Machine-learning estimates, not calculations

Calculations on B migration by the vacancy mechanism in Ir [Fm-3m] (fcc, on Ir's site, paired with a vacancy of Ir) with ML-r2SCAN yield a migration energy of 1.56 eV.
Calculations on interstitial Ge carrying total charge +2 in bixbyite In2O3 with ML-predicted r2SCAN yield a kinetic barrier to long-range diffusion of 1.31 eV.
Calculations on diffusing K interstitials [+1] in BN (zinc-blende) with estimated r2SCAN yield a diffusion barrier of 1.76 eV.
Calculations on the 0 state of Cd on Si moving with a neighbouring V_Si in SiC (3C) with ML-predicted HSE06 yield a migration barrier of 5.33 eV.